Output of a DFT surrogate for materials that may not exist:

Within ML-r²SCAN+rVV10, arsenene monolayer contacted by Fe (110) is found to have a unrelaxed work of separation of 1.8 J/m².
Within ML-r²SCAN+rVV10, amorphous La–Hf–Ta–O (22 at.% La, 8.7 at.% Hf, 5.4 at.% Ta and 63.9 at.% O) (remark: a learned potential made the glass) is found to have a density of 7.3 g/cm³.
Within an ML model of a dielectric-dependent hybrid with spin–orbit coupling, BaTiO3/LaGa0.5Sc0.5O3, pseudomorphic on Na0.5Ag0.5SbO3(001) (remark: this method failed a lab check) is found to have a hole barrier from the first layer into the second of 0.3 eV.
Within ML-DFT (r2SCAN), MgSO4 (space group Pmn21) (at 300 K) is found to have an isotopically pure lattice thermal conductivity of 6 W/(m K).